Values estimated by a neural network for known or invented materials (not simulated directly):

Q: What does ML-DFT-r2SCAN give for monoclinic CaPbSiO₅ in C2/c, monoclinic?
A: The spin-orbit-corrected formation energy per atom is -2.37 eV/atom.

Task: estimate the ML-DFT-HSE06 result for monoclinic LiHf₂Ti₂InF₁₆ in Pm, monoclinic.
Answer: refractive index anisotropy (Δn) 0.021